crystal; space group; case; method; result
IrNiRbF6; P312; -; ML-r²SCAN+U+rVV10 shifted to the HSE06 gap; E_onset (direct absorption, α = 1/μm) 4.35 eV
Ag2La4AsN2; C2/m; -; ML-r²SCAN+rVV10; elastic constant C44 26.0 GPa
Al2NiV; P4/mmm; -; ML-r2SCAN; imaginary dielectric function ε2 (interband only) at 2 eV 23.5
Ti2Zr6SiO18; Cmm2; -; ML-r²SCAN + spin-orbit coupling; energy separation of the spin-split conduction bands 0.1 meV
CuSn6Te2Pd4Pt3; P21/m; -; ML-r2SCAN; elastic constant C13 85 GPa
Hf3S2; I4/mmm; -; ML-r²SCAN+rVV10; imaginary dielectric function ε2 (interband only) at 1 eV 14.8
PtNiMg2O6; R3; -; ML-r²SCAN+U; vibrational Helmholtz free energy at 50 K 71.5 meV atom⁻¹
Sr3Zr8Pd12; P-3m1; -; ML-r2SCAN; volume 20.7 Å^3/atom
CrZr6Lu2O16; P42/m; T = 300 K; ML-r2SCAN; CV/V 2.71 MJ/(m³ K)
ordered Sr3Al0.5Ga0.5B3O9; R-3; -; ML-HSE06; sub-bandgap reflectance 0.069
CrK3F7; P4/mbm; -; ML-r²SCAN+U; vl 4.30 km s⁻¹
W2IrS4; C2/m; -; ML-r2SCAN; Curie–Weiss temperature 6 K